# Approximate values from a learned model for known or invented materials (not first-principles results)

Al2GeS4 in Cccm by ML-HSE06 => estimated bandgap 2.8 eV
Rh2Se3 in R-3c by ML-HSE06 => estimated bandgap 0.4 eV